Machine-learning estimates, not calculations

compound; symmetry; system; theory; result
wurtzite AlN; P63mc; Te on N's site next to Ti on Al's site; ML-HSE06 hybrid DFT; association energy for (Te_N–Ti_Al)⁺¹ from Te_N⁺¹ + Ti_Al⁰ (isolated defects minus complex) 0.67 eV
fluorite-type cobalt disilicide; Fm-3m; silicon-vacancy-assisted migration of silicon-site barium; surrogate r2SCAN meta-GGA; migration barrier 2.43 eV